Na7N2H [R-3m] by ML-r2SCAN shifted to the HSE06 gap => absorption threshold for vertical transitions at α = 1 μm⁻¹ 1.5 eV
TaInF6 [P-1] by ML-r2SCAN shifted to the HSE06 gap => absorption threshold for vertical transitions at α = 1 μm⁻¹ 4.7 eV
Na4Zr4Ag4S3O9 [Fd-3m] by ML-r2SCAN shifted to the HSE06 gap => absorption threshold for vertical transitions at α = 1 μm⁻¹ 3.0 eV
Tl4SiH2CCl2 [P2_1/m] by ML-r2SCAN+rVV10 shifted to the HSE06 gap => absorption threshold for vertical transitions at α = 1 μm⁻¹ 2.3 eV